Estimates, from a fitted model

compound | ML-estimated lattice thermal conductivity [W/(m K)]
Ba2As1.56Y0.44Se5 = 0.49
Fe3Sn0.1P0.9 = 3.7
As2Ba2Mg = 1.1
Ta0.81Co0.85Ni0.15Sb [F-43m] = 2.5
TmNiP = 6.7
La0.89Rh4Sb8.414Bi3.606 [Im-3] = 1.5
AsIrTi = 17
Ca3.8Tm0.2Bi3 = 0.9